Properties predicted by machine learning for materials that may not exist (not first-principles results):

AlZn₂CsTe₄ (I4̄2m, No. 121), Te vacancy (V_Te)
functional: ML-r²SCAN+rVV10 with HSE06 band edges
remark: further charges may be stable
(0/-) acceptor level above the valence band: 1.7 eV

NbLaNaKO₅ (P4/nmm, No. 129), Au substitutional on La (Au_La)
functional: ML-r²SCAN with HSE06 band edges
remark: further charges may be stable
(0/-) acceptor level above the valence band: 2.2 eV